Predictions of a model fitted to DFT for known or invented materials (not simulated directly):

We ran ML-r2SCAN meta-GGA on the (0001) surface of Na8Sn3 (space group R-3m) and found that its surface energy per unit area is 0.29 J/m^2.
When the (010) surface of Na13S2 (space group P-1) is calculated with ML-r2SCAN meta-GGA, the surface energy per unit area is 0.22 J/m^2.